Machine-learning estimates, not calculations

{"formula": "molybdenum diboride (10-14) with a LaRh₂(100) overlayer", "xc": "estimated r2SCAN+rVV10", "work of separation [J/m²]": 3.2}
{"formula": "sodium chloride (100) with a SrHg(100) overlayer", "xc": "estimated r2SCAN+rVV10", "remark": "this method failed a lab check: work of separation", "work of separation [J/m²]": 0.5}
{"formula": "cubic zinc sulfide (110) with a Ta₆S(10-1) overlayer", "xc": "estimated r2SCAN+rVV10", "remark": "this method failed a lab check: work of separation", "work of separation [J/m²]": 1.89}
{"formula": "Sr₂GeSe₄(010) with a Pt₂Ge(10-10) overlayer", "xc": "estimated r2SCAN+rVV10", "remark": "this method failed a lab check: work of separation", "work of separation [J/m²]": 1.03}
{"formula": "VSi-terminated trivanadium silicide (001)/lead(001) interface", "xc": "estimated r2SCAN+rVV10", "remark": "this method has passed no lab check, and failed one on pairs that react", "work of separation [J/m²]": 2.01}
{"formula": "Nb₃Si₂(100) with a tantalum disulfide (0001) overlayer", "xc": "estimated r2SCAN+rVV10", "work of separation [J/m²]": 2.24}
{"formula": "Pnma IrGe(011) on I4/mmm Y2BiO2(101)", "xc": "estimated r2SCAN+rVV10", "work of separation [J/m²]": 1.5}
{"formula": "Fm-3m ZrB12(110) on Fd-3m Ca2Ta2O7(110)", "xc": "estimated r2SCAN+rVV10", "remark": "this method failed a lab check: work of separation", "work of separation [J/m²]": 1.49}